{"formula": "Co2Mn3O8", "sg": "P4332", "xc": "ML-r2SCAN+U", "conduction-band effective mass [m_0]": 1.54}
{"formula": "Sn (101)/1L HfSe2 contact", "xc": "ML-r2SCAN+rVV10", "energy per unit area to separate the interface into unrelaxed slabs [J/m^2]": 0.39}
{"formula": "double perovskite Ca2InSbO6", "xc": "ML-DFT (r2SCAN)", "remark": "without LO-TO splitting", "top zone-centre optical mode [1/cm]": 727}
{"formula": "TiN/amorphous ZrO2", "xc": "ML-DFT (r2SCAN)", "remark": "a learned potential made the glass", "work per unit area to separate the interface without relaxation [J/m^2]": 2.34}
{"formula": "TiMnSi(10-12)", "sg": "P-62m", "xc": "ML-DFT (r2SCAN)", "adsorption energy E_ads of H at the r2SCAN level [eV]": -1.10}
{"formula": "HfTi2O6(100)", "sg": "Pbcn", "xc": "ML-DFT (r2SCAN)", "ionisation energy [eV]": 7.62}
{"formula": "SrZnCr2O8", "sg": "R-3", "xc": "ML-DFT (r2SCAN)", "remark": "without LO-TO splitting", "top zone-centre optical mode [1/cm]": 974}
{"formula": "green phase BaYb2CuO5(100)", "xc": "ML-DFT (r2SCAN)", "E_surf [J/m^2]": 1.15}
{"formula": "Y(0001) on BN(0001) (layered boron nitride structure)", "xc": "ML-r2SCAN+rVV10 with HSE06 band edges", "Schottky barrier Φn [eV]": 1.74}
{"formula": "Pnma SrH2(001) on C2/m Lu2Si2O7(110)", "xc": "ML-r2SCAN+rVV10", "remark": "this method failed a lab check", "interfacial work of separation [J/m^2]": 1.15}
{"formula": "P-4m2 AlInAs2(001) [zincblende (100)] on I-42d CuPN2(101)", "xc": "ML-r2SCAN+rVV10 with HSE06 band edges", "valence band offset (film relative to the substrate) [eV]": 0.77}
{"formula": "amorphous Ga–Se–S (33 at.% Ga, 31 at.% Se and 36 at.% S)", "xc": "ML-r2SCAN+rVV10", "remark": "a learned potential made the glass", "Young's modulus [GPa]": 31.2}
{"formula": "Ag2Al2SeS3", "sg": "C2", "case": "Ag vacancy migration, ion charge: 1, path: the easiest", "xc": "ML-HSE06 on a learned potential's paths", "diffusion energy barrier [eV]": 0.43}
{"formula": "HfNi2Ge2", "sg": "I4/mmm", "xc": "ML-DFT (PBEsol)", "predicted energy gap [eV]": 0.00}
{"formula": "largely disordered Hf3Cu/amorphous HfO2", "xc": "ML-DFT (r2SCAN)", "remark": "a learned potential made the glass", "work per unit area to separate the interface without relaxation [J/m^2]": 4.03}
{"formula": "MgScGaS4(100)", "sg": "Pnma", "xc": "ML-r2SCAN+rVV10", "E_surf [J/m^2]": 0.72}
{"formula": "Sc3InRe2Ni3", "sg": "P6mm", "case": "diffusion of interstitial In, path: the easiest", "xc": "ML-r2SCAN on a learned potential's paths", "diffusion energy barrier [eV]": 0.48}
{"formula": "amorphous ScSiMgON (18 at.% Sc, 16.8 at.% Si, 4.3 at.% Mg, 53 at.% O and 7.9 at.% N)", "xc": "ML-DFT (r2SCAN)", "remark": "a learned potential made the glass", "predicted energy gap including band tails [eV]": 3.50}
{"formula": "RbCsCoCl4", "sg": "P21/m", "xc": "ML-r2SCAN+rVV10", "conduction-band effective mass [m_0]": 33}
{"formula": "RbLiTiCl6", "sg": "P312", "xc": "ML-DD-r2SCANH with spin-orbit coupling", "predicted energy gap [eV]": 5.37}
{"formula": "As", "sg": "P63/mmc", "case": "dilute Co impurity", "xc": "ML-r2SCAN+rVV10", "solution energy relative to the elemental solute [eV]": 1.03}
{"formula": "Ca3Mg2Ge2WS12", "sg": "I41/acd", "xc": "ML-DFT (r2SCAN)", "predicted energy gap [eV]": 1.55}
{"formula": "MnMoO4", "sg": "I41md", "xc": "ML-GW (G0W0@HSE06)", "predicted energy gap [eV]": 1.15}
{"formula": "β-Al1.25In0.25Ga0.5O3/β-AlInxGa1−xO3 (x = 0.25), pseudomorphic on β-Al0.25Ga1.75O3(010)", "xc": "an ML model of a dielectric-dependent hybrid + SOC", "remark": "this method failed a lab check", "conduction band offset (second layer relative to the first layer) [eV]": -0.14}
{"formula": "Ru", "sg": "P63/mmc", "case": "dilute Cu solute", "xc": "ML-DFT (r2SCAN)", "solution energy relative to the elemental solute [eV]": 0.90}
{"formula": "Cmcm SrSn (111)/I4/mmm BaO2 (110) Schottky contact", "xc": "ML-r2SCAN+rVV10 with HSE06 band edges", "remark": "this method failed a lab check", "Schottky barrier Φn [eV]": 0.62}
{"formula": "Y3Ag2Si4", "sg": "C2/m", "xc": "ML-DFT (r2SCAN)", "bulk elastic modulus [GPa]": 96}
{"formula": "Tm4In14CoPt", "sg": "Imma", "xc": "ML-r2SCAN, quasi-harmonic to first order", "r²SCAN orientation-averaged coefficient of linear thermal expansion at 300 K [ppm/°C]": 15.6}
{"formula": "amorphous Hf79Bi13Si8 oxide", "xc": "ML-r2SCAN with HSE06's shift", "remark": "a learned potential made the glass; this method failed a lab check", "predicted Tauc band gap [eV]": 4.55}
{"formula": "NaMoSi2O6(001)", "sg": "C2/c", "case": "from the bulk band edges", "xc": "ML-DFT (r2SCAN)", "ionisation energy [eV]": 5.25}
{"formula": "Mg (0001)/1L arsenene contact", "xc": "ML-r2SCAN+rVV10 with HSE06 band edges", "remark": "this method failed a lab check", "Schottky barrier Φn [eV]": 0.56}
{"formula": "amorphous hafnium titanium gallium oxide (Ti/(Hf+Ti+Ga) = 0.27, Ga/(Hf+Ti+Ga) = 0.17)", "xc": "ML-r2SCAN+rVV10", "remark": "a learned potential made the glass", "per-atom formation energy [eV atom⁻¹]": -3.37}